ML-r2SCAN predicts that a largely disordered Y3Ti/amorphous HfSiO4 stack, with 2 interfacial O atoms per nm² (remark: a learned potential made the glass; this method failed a lab check) has a WF_eff of 3.66 eV.
ML-r2SCAN predicts that a crystalline HfTi/amorphous HfO2 stack, with 4.5 interfacial O atoms per nm² (remark: a learned potential made the glass; this method failed a lab check) has a WF_eff of 3.55 eV.
ML-r2SCAN predicts that a NbTl/amorphous HfO2 stack (remark: a learned potential made the glass; this method failed a lab check) has a WF_eff of 3.97 eV.
ML-r2SCAN predicts that Ti3In on amorphous SiO2 (remark: a learned potential made the glass; this method failed a lab check) has a WF_eff of 4.00 eV.
ML-r2SCAN predicts that ZnMo on amorphous Al2O3 (remark: a learned potential made the glass; this method failed a lab check) has a WF_eff of 3.90 eV.
ML-r2SCAN predicts that a crystalline Hf3TaC4/amorphous HfSiO4 stack (remark: a learned potential made the glass; this method failed a lab check) has a WF_eff of 4.35 eV.
ML-r2SCAN predicts that a crystalline Pd/amorphous Al2O3 stack (remark: a learned potential made the glass; this method failed a lab check) has a WF_eff of 5.33 eV.
ML-r2SCAN gives a Ni3Sb/amorphous ZrO2 stack (remark: a learned potential made the glass; this method failed a lab check) a WF_eff of 4.35 eV.
ML-r2SCAN predicts that HfIr on amorphous HfSiO4 (remark: a learned potential made the glass; this method failed a lab check) has a WF_eff of 4.16 eV.
ML-r2SCAN gives a Mg3Ba/amorphous ZrO2 stack (remark: a learned potential made the glass; this method failed a lab check) a WF_eff of 3.52 eV.
ML-r2SCAN gives a crystalline VW/amorphous Al2O3 stack, with 4.5 interfacial O atoms per nm² (remark: a learned potential made the glass; this method failed a lab check) a WF_eff of 4.37 eV.
ML-r2SCAN predicts that a Sb3Si/amorphous HfO2 stack (remark: a learned potential made the glass; this method failed a lab check) has a WF_eff of 4.41 eV.
ML-r2SCAN gives a crystalline NbW/amorphous HfO2 stack, with 4.5 interfacial O atoms per nm² (remark: a learned potential made the glass; this method failed a lab check) a WF_eff of 4.07 eV.
ML-r2SCAN gives a crystalline AgTi/amorphous HfSiO4 stack (remark: a learned potential made the glass; this method failed a lab check) a WF_eff of 3.98 eV.
ML-r2SCAN gives a Ti3Pd/amorphous HfSiO4 stack, with 2 interfacial O atoms per nm² (remark: a learned potential made the glass; this method failed a lab check) a WF_eff of 4.00 eV.
ML-r2SCAN predicts that a Co3Ir/amorphous HfSiO4 stack (remark: a learned potential made the glass; this method failed a lab check) has a WF_eff of 4.63 eV.
ML-r2SCAN gives a Tl3Cu/amorphous Al2O3 stack, with 7 interfacial O atoms per nm² (remark: a learned potential made the glass; this method failed a lab check) a WF_eff of 5.05 eV.
ML-r2SCAN gives a crystalline Sr3TiN4/amorphous ZrO2 stack, with 4.5 interfacial O atoms per nm² (remark: a learned potential made the glass; this method failed a lab check) a WF_eff of 3.74 eV.
ML-r2SCAN predicts that a W3V/amorphous HfSiO4 stack, with 2 interfacial O atoms per nm² (remark: a learned potential made the glass; this method failed a lab check) has a WF_eff of 4.33 eV.
ML-r2SCAN gives a crystalline Nb3Ir/amorphous Al2O3 stack, with 7 interfacial O atoms per nm² (remark: a learned potential made the glass; this method failed a lab check) a WF_eff of 4.49 eV.
ML-r2SCAN gives a Ta3Ag/amorphous SiO2 stack (remark: a learned potential made the glass; this method failed a lab check) a WF_eff of 3.88 eV.
ML-r2SCAN gives a largely disordered InV/amorphous HfO2 stack (remark: a learned potential made the glass; this method failed a lab check) a WF_eff of 3.89 eV.
ML-r2SCAN gives a Pt3Be/amorphous HfO2 stack, with 2 interfacial O atoms per nm² (remark: a learned potential made the glass; this method failed a lab check) a WF_eff of 5.22 eV.
ML-r2SCAN gives a crystalline Pt3TaN4/amorphous HfSiO4 stack, with 4.5 interfacial O atoms per nm² (remark: a learned potential made the glass; this method failed a lab check) a WF_eff of 5.48 eV.